Estimates for ideal, clean interfaces

film of Ce (111) on Ca-terminated CaZrO$_3$ (010) by estimated r²SCAN+rVV10 (remark: this method failed a lab check: a work of adhesion's change between two substrates) => ideal work of separation 1.4 J/m^2
hexagonal Ta$_4$AlC$_3$ (0001)/α-Mg$_3$Sb$_2$ (0001) junction by estimated r²SCAN+rVV10 (remark: this method failed a lab check: work of separation) => ideal work of separation 2.2 J/m^2
Fd-3m LaMg2(110) on Fm-3m CsF(100) by estimated r²SCAN+rVV10 (remark: this method failed a lab check: work of separation) => ideal work of separation 0.6 J/m^2
monoclinic Ni$_3$Sn$_4$ (20-1)/Chevrel-phase Mo$_3$Te$_4$ (11-20) junction by estimated r²SCAN+rVV10 => ideal work of separation 0.9 J/m^2
Be(0001) on HfSi(111) (FeB structure) by estimated r²SCAN+rVV10 (remark: this method has passed no lab check, and failed one on pairs that react) => ideal work of separation 2.7 J/m^2
B2 YAg (110)/tetragonal CoSn$_2$ (101) junction by estimated r²SCAN+rVV10 => ideal work of separation 2.1 J/m^2
rhombohedral Bi (01-12)/hexagonal Ni$_3$N (10-11) junction by estimated r²SCAN+rVV10 => ideal work of separation 2.6 J/m^2
monoclinic HfTe$_3$ (001)/WC-type MoP (10-11) junction by estimated r²SCAN+rVV10 => ideal work of separation 1.4 J/m^2